Surrogate-model predictions

1. Pbam PbZrO3(001) on P42/ncm AuI(001): ML-estimated r2SCAN+rVV10 work of separation 0.4 J/m²
2. orthorhombic Zr₂Se(100)/cubic TmTl(110): ML-estimated r2SCAN+rVV10 work of separation 1.8 J/m²